# Surrogate-model predictions for possibly hypothetical materials (not first-principles results)

[ML-r2SCAN+rVV10] amorphous Mg62La34Ti4 oxide (remark: a learned potential made the glass): mass density ρm = 4.58 g/cc
[ML-HSEsol] Al4SnS8 (R3m): electronic contribution to the dielectric constant = 5.79
[ML-r2SCAN+rVV10] Ga31CoSb8As24 (R3m): formation energy = -0.31 eV atom⁻¹
[ML-r2SCAN] BaMgZnGa2 (P4/mmm): predicted energy band gap = 0.00 eV
[ML-r2SCAN with HSE06 band edges] CuInZrSe3 (Cmcm), Fe on Se's site (remark: further charges may be stable): transition level ε(1+/0) measured from the VBM = 0.38 eV
[ML-r2SCAN] GaAlAs4N6O4 (R3m): shear modulus G = 67 GPa
[ML-r2SCAN with HSE06 band edges] FeLiO2 (Fd-3m), V_O, in the growth that favours it most (remark: further charges may be stable): E_form (EF at midgap) = 0.84 eV
[ML-HSE06 + spin-orbit coupling] InxGa1−xAs (x = 0.8125)/GaAs1−xSbx (x = 0.75) heterostructure on InAs(110) (remark: this method failed a lab check): band offset CBM(GaAs0.25Sb0.75) − CBM(In0.8125Ga0.1875As) = 0.60 eV
[ML-r2SCAN+rVV10] Hf31.7Mg4.7O54.7N8.9 glass (remark: a learned potential made the glass): mass density ρm = 9.13 g/cc
[ML-r2SCAN] Cd3Rh gate on amorphous HfO2 (remark: a learned potential made the glass): unrelaxed W_sep = 0.71 J/m^2
[ML-TASK] RbLa2NbCuSe4S2 (Cc): predicted energy band gap = 0.73 eV
[ML-r2SCAN] TiGa3–ZnO(10-10) interface: interface energy per unit area = 0.08 J/m^2
[ML-r2SCAN+rVV10] fcc Cu(110)/chalcopyrite AgAlTe2(110) interface (remark: this method failed a lab check): work of separation per unit area = 1.56 J/m^2
[ML-r2SCAN] CuNi3Ta2 (P4mm): formation energy = -0.19 eV atom⁻¹
[ML-r2SCAN] SnTaV2(100) surface (Cm): surface energy = 1.95 J/m^2
[ML-r2SCAN] Co8VSr7BaP7N4 (P-1): incompressibility = 79 GPa